Surrogate-model predictions

Task: estimate the ML-r2SCAN+rVV10 result for R-3m SrSn2As2(0001) on Pm-3m TbHg(110).
Answer: work of separation W_sep 1.17 J/m²

Q: What does ML-r2SCAN+rVV10 give for the interface between Ga (010) and fluorite-structured CoSi2 (110) (remark: this method has passed no lab check, and failed one on pairs that react)?
A: The work of separation W_sep is 2.42 J/m².

Q: What does ML-r2SCAN+rVV10 give for the Pm-3m Ti3AlN (100)/Im-3m Mo (100) interface?
A: The work of separation W_sep is 3.95 J/m².

Task: estimate the ML-r2SCAN+rVV10 result for the F-43m ZnTe (110)/Fm-3m CeO2 (110) interface.
Answer: work of separation W_sep 0.45 J/m²

Q: What does ML-r2SCAN+rVV10 give for the Pcca BiGaO3 (100)/P2_1 HfZrO4 (001) [ferroelectric hafnia (100)] interface?
A: The work of separation W_sep is 1.85 J/m².

Q: What does ML-r2SCAN+rVV10 give for Im-3m Nb(110) on P6422 TaSi2(10-10)?
A: The work of separation W_sep is 4.74 J/m².

Q: What does ML-r2SCAN+rVV10 give for the I4_1md NbAs (001)/Fddd TiSi2 (111) interface?
A: The work of separation W_sep is 3.97 J/m².

Task: estimate the ML-r2SCAN+rVV10 result for the P2/c YTaO4 (001)/F-43m NbRuSb (110) interface.
Answer: work of separation W_sep 1.32 J/m²

Task: estimate the ML-r2SCAN+rVV10 result for Pm-3m YPt3(100) on Pm-3m YB6(111).
Answer: work of separation W_sep 3.34 J/m²

Q: What does ML-r2SCAN+rVV10 give for the P4/mmm MnIr (112)/Pm-3m Ba3SnO (110) interface?
A: The work of separation W_sep is 1.63 J/m².

Task: estimate the ML-r2SCAN+rVV10 result for P6/mmm MgB2(10-10) on P63/mmc Dy(10-10).
Answer: work of separation W_sep 4 J/m²

Task: estimate the ML-r2SCAN+rVV10 result for the I4/mcm Ir3Si (101)/P-3m1 MgCl2 (0001) interface (remark: this method failed a lab check: work of separation).
Answer: work of separation W_sep 0.28 J/m²

Task: estimate the ML-r2SCAN+rVV10 result for the Pmmn Cu3Al (001)/Pnma SrCaSi (001) interface (remark: this method failed a lab check: work of separation).
Answer: work of separation W_sep 1.97 J/m²

Task: estimate the ML-r2SCAN+rVV10 result for the R-3m RbDyO2 (0001)/Fm-3m Cs2GeF6 (110) interface.
Answer: work of separation W_sep 0.29 J/m²

Task: estimate the ML-r2SCAN+rVV10 result for Pnnm CuSe2(010) on Pnnm RuSb2(110) (remark: this method failed a lab check: work of separation).
Answer: work of separation W_sep 0.95 J/m²

Task: estimate the ML-r2SCAN+rVV10 result for Pnma Cr3C(001) on Fm-3m Cs2GeF6(111) (remark: this method failed a lab check: work of separation).
Answer: work of separation W_sep 0.62 J/m²